Properties predicted by machine learning for materials that may not exist.

ML-r2SCAN+rVV10 run on BaSrZrPbO6 in F-43m, (100) surface finished: surface energy = 1.23 J/m2
ML-r²SCAN run on interface between Ru3Mg and amorphous HfSiO4 (remark: a learned potential made the glass) finished: work per unit area to separate the interface without relaxation = 1.65 J/m2
ML-r2SCAN with hybrid band edges run on SiGe3 with an amorphous Ti0.6Sc0.4O1.8 overlayer (remark: a learned potential made the glass; this method failed a lab check) finished: ΔE_c (insulator relative to the semiconductor) = 1.12 eV
ML-r2SCAN+rVV10 run on amorphous Si71Zr29 oxide (remark: a learned potential made the glass) finished: Young modulus = 70 GPa
ML-HSE06 run on Lu2O4 in #12 finished: static dielectric constant ε_0 = 11.1
ML-r²SCAN run on lithium gallium iridium sulfide (LiGaIr4S8) in #81 finished: m_h* = 1.86 m₀
ML-r²SCAN run on TaPm2NO4 in #8 finished: static dielectric constant ε_0 = 19.5
ML-r2SCAN+rVV10 run on melt-quenched amorphous GaGeSe (atomic ratio Ga:Ge:Se = 28:36:36) (remark: a learned potential made the glass) finished: Young modulus = 59 GPa
ML-GGA-PBEsol run on ScAu2In in Fm-3m finished: ρ(300 K) = 21.9 μΩ-cm
ML-r2SCAN+rVV10 run on bilayer InSiS3 (remark: this method failed a lab check) finished: interlayer separation energy = 0.242 J/m2
ML-HSE06 run on ordered Bi3Te2.5Se2.5 in #90 finished: electron effective mass = 0.236 m₀
ML-r²SCAN run on nickel arsenide (Ni3As) in #59 finished: E_f = -0.15 eV atom⁻¹
ML-r²SCAN run on BeCu/InGaP2 (001) finished: specific interface energy γ_i = 1.04 J/m2
ML-r2SCAN+rVV10 run on melt-quenched amorphous Al–Si–Ba–O–N (17.8 at.% Al, 13.9 at.% Si, 11.8 at.% Ba, 36.7 at.% O and 19.8 at.% N) (remark: a learned potential made the glass) finished: energy of formation ΔE_f = -2.49 eV atom⁻¹
ML-r²SCAN run on Hf4NiMn intermetallic in #123 finished: shear modulus = 55 GPa
ML-r²SCAN run on interface between largely disordered Sr3Ni and amorphous Al2O3, with 4.5 interfacial O atoms per nm² (remark: a learned potential made the glass) finished: work per unit area to separate the interface without relaxation = 2.54 J/m2